Rough figures, taken from calculations and perturbed at random.

For a strontium atom occupying a hafnium lattice site next to a tantalum atom occupying a hafnium lattice site (Sr_Hf–Ta_Hf) in ordered Hf₀.₅Zr₀.₅O₂ (Pc, No. 7, ordered alloy), the E_bind (Sr_Hf′′ + Ta_Hf• ⇌ (Sr_Hf-Ta_Hf)′, positive = bound) expected from approximate PBE0 is about 0.5 eV.
The approximate HSE06 data give the E_bind (n-type limit, E_F = E_c, positive = bound) for a hafnium atom occupying a zirconium lattice site next to a titanium atom occupying a zirconium lattice site (Hf_Zr–Ti_Zr) in monoclinic ZrO₂ as 0.35 eV.
The short answer is that the approximate HSE06 E_bind (E_F = E_v + E_g/2, positive = bound) for Al on Hf's site next to Ta on Hf's site in monoclinic HfO2 (P21/c) is about 0.66 eV.
Approximate r²SCAN puts the E_bind (Cu_Zn× + V_O• ⇌ (Cu_Zn-V_O)•, positive = bound) for a copper atom occupying a zinc lattice site next to an oxygen vacancy (Cu_Zn–V_O) in zincite (ZnO) at about 1.44 eV.
The approximate HSE06 functional places the E_bind (E_F = E_v + E_g/2, positive = bound) for zinc on the gallium site next to an oxygen vacancy (Zn_Ga–V_O) in InGaZnO₄ (P2/m, No. 10, ordered alloy) at about 1.05 eV.
For a nitrogen atom occupying an oxygen lattice site next to a scandium atom occupying a zirconium lattice site (N_O–Sc_Zr) in monoclinic ZrO₂, the E_bind (N_O•• + Sc_Zr′ ⇌ (N_O-Sc_Zr)•, positive = bound) at the approximate r²SCAN level of theory is 0.57 eV.
For reference, the approximate HSE06 E_bind (n-type limit, E_F = E_c, positive = bound) for an indium atom occupying a gallium lattice site next to a native gallium interstitial (In_Ga–Gaᵢ) in wurtzite GaN (remark: the host may rearrange around In_Ga–Ga_i(-1)) is 0.5 eV.
The approximate HSE06 data give the E_bind (Ga_Sb′ + Zn_Ga′ ⇌ (Ga_Sb-Zn_Ga)′′, positive = bound) for gallium on the antimony site next to a zinc atom occupying a gallium lattice site (Ga_Sb–Zn_Ga) in cubic GaSb (remark: Ga_Sb(-1) may not be converged) as about -0.72 eV.
Note that the approximate HSE06 E_bind (Ga_Sn′ + Zn_Sn′ ⇌ (Ga_Sn-Zn_Sn)′′, positive = bound) for a gallium atom occupying a tin lattice site next to a zinc atom occupying a tin lattice site (Ga_Sn–Zn_Sn) in rutile SnO₂ is about -0.19 eV.
The E_bind (S_Ge• + Si_Ge× ⇌ (S_Ge-Si_Ge)•, positive = bound) for substitutional sulfur next to substitutional silicon (S_Ge–Si_Ge) in diamond-cubic Ge, according to approximate r²SCAN, is 0.2 eV.
The approximate HSE06 data give the E_bind (F_O′ + F_O• ⇌ (F_O-F_O)×, positive = bound) for F on O's site next to F on O's site in ZrSiO4 (I41/amd) (remark: F_O–F_O(0) has rearranged away from the named sites; the host may rearrange around F_O–F_O(0); the host may rearrange around F_O(-1)) as about 0.90 eV.
In the approximate PBE0 description of a titanium atom occupying a gallium lattice site next to a native oxygen interstitial (Ti_Ga–Oᵢ) in beta-Ga₂O₃, the E_bind (Ti_Ga• + Oᵢ× ⇌ (Ti_Ga-Oᵢ)•, positive = bound) is about 0.20 eV.
Checked the approximate HSE06 E_bind (Be_Ga′ + Mg_Ga′ ⇌ (Be_Ga-Mg_Ga)′′, positive = bound) for a beryllium atom occupying a gallium lattice site next to a magnesium atom occupying a gallium lattice site (Be_Ga–Mg_Ga) in β-Ga₂O₃ (C2/m, No. 12) and got -0.5 eV.
For a tungsten atom occupying a hafnium lattice site next to an yttrium atom occupying a zirconium lattice site (W_Hf–Y_Zr) in ordered Hf₀.₅Zr₀.₅O₂ (Pc, No. 7, ordered alloy), the E_bind (W_Hf′ + Y_Zr′ ⇌ (W_Hf-Y_Zr)′′, positive = bound) expected from approximate PBE0 is -0.26 eV.
Our approximate HSE06 estimate of the E_bind (C_Si′′ + Mg_Si′′ ⇌ (C_Si-Mg_Si)′′′′, positive = bound) for a carbon atom occupying a silicon lattice site next to a magnesium atom occupying a silicon lattice site (C_Si–Mg_Si) in beta-Si₃N₄ (remark: some electrons of C_Si–Mg_Si(-4) may be the host's own; C_Si–Mg_Si(-4) may not be converged) is -0.5 eV.
System: a fluorine atom occupying an oxygen lattice site next to a hafnium atom occupying an indium lattice site (F_O–Hf_In) in InGaZnO₄ (P2/m, No. 10, ordered alloy); functional: approximate HSE06; E_bind (E_F = E_v + E_g/2, positive = bound): -0.03 eV.
Applied to a calcium atom occupying a zirconium lattice site next to an interstitial fluorine atom (Ca_Zr–Fᵢ) in m-ZrO₂ (remark: Ca_Zr–F_i can rearrange into a lower defect; F_i can rearrange into a lower defect), approximate HSE06 gives the E_bind (n-type limit, E_F = E_c, positive = bound) as about -0.35 eV.
Entry for Al on Zn's site next to Al on Zn's site in wurtzite ZnO (P63mc): approximate HSE06 E_bind (n-type limit, E_F = E_c, positive = bound) = -0.68 eV.
